These calculated values have been blurred a little, so none is exact

1. HfO2 (Pca21), C on O's site next to Si on Hf's site: approximate HSE06 (remark: the host may rearrange around C_O(+4)) binding energy (positive if they attract) (C_O(+4) + Si_Hf(0) → C_O–Si_Hf(+4)) 2.77 eV
2. fluorite CaF₂, yttrium-vacancy pair (YCa–VCa): approximate HSE06 binding energy (positive if they attract) (Y_Ca(+1) + v_Ca(-1) → Y_Ca–v_Ca(0)) 0.43 eV